ML-r2SCAN+rVV10 predicts that amorphous 69.4ZrO2-28.6SiO2-2Al2O3 (mol%) (remark: a learned potential made the glass) has a density of 4.5 g/cm3.

ML-r2SCAN+rVV10 predicts that amorphous Si81Ni12La7 oxynitride with 77% N (remark: a learned potential made the glass) has a density of 3.5 g/cm3.

ML-r2SCAN+rVV10 gives amorphous 70.2MgO-23.4SiO2-6.4Al2O3 (mol%) (remark: a learned potential made the glass) a density of 2.9 g/cm3.

ML-r2SCAN+rVV10 gives amorphous Ge28Si52Te20 (remark: a learned potential made the glass) a density of 4.2 g/cm3.